Task: estimate the ML-r2SCAN+rVV10 with HSE06 band edges result for NbS2/single-layer PtS2 (remark: this method failed a lab check).
Answer: Φ_Bn 1.78 eV

Q: What does ML-r2SCAN+rVV10 with HSE06 band edges give for CuZn (110)/single-layer PtSe2 (remark: this method failed a lab check)?
A: The Φ_Bn is 0.89 eV.

Q: What does ML-r2SCAN+rVV10 with HSE06 band edges give for Cu (110)/single-layer HfS2 (remark: this method failed a lab check)?
A: The Φ_Bn is 0.27 eV.

Q: What does ML-r2SCAN+rVV10 with HSE06 band edges give for Cd (10-10)/single-layer WS2 (remark: this method failed a lab check)?
A: The Φ_Bn is 0.49 eV.

Q: What does ML-r2SCAN+rVV10 with HSE06 band edges give for Ni (100)/single-layer InSe (remark: this method failed a lab check)?
A: The Φ_Bn is 0.58 eV.

Q: What does ML-r2SCAN+rVV10 with HSE06 band edges give for As (0001)/single-layer HfS2 (remark: this method failed a lab check)?
A: The Φ_Bn is 0.24 eV.

Task: estimate the ML-r2SCAN+rVV10 with HSE06 band edges result for Y (10-10)/single-layer Bi2Te3 (remark: this method failed a lab check).
Answer: Φ_Bn -0.54 eV

Q: What does ML-r2SCAN+rVV10 with HSE06 band edges give for Bi (0001)/single-layer BiOCl (remark: this method failed a lab check)?
A: The Φ_Bn is -0.16 eV.

Task: estimate the ML-r2SCAN+rVV10 with HSE06 band edges result for Y (0001)/single-layer PbI2 (remark: this method failed a lab check).
Answer: Φ_Bn 1.20 eV

Task: estimate the ML-r2SCAN+rVV10 with HSE06 band edges result for Nb (110)/single-layer MoSSe (Se side down) (remark: this method failed a lab check).
Answer: Φ_Bn 0.88 eV

Q: What does ML-r2SCAN+rVV10 with HSE06 band edges give for monolayer HfS2 on Rh(110) (remark: this method failed a lab check)?
A: The Φ_Bn is 0.57 eV.

Task: estimate the ML-r2SCAN+rVV10 with HSE06 band edges result for monolayer ZrS3 on Au(100) (remark: this method failed a lab check).
Answer: Φ_Bn 0.17 eV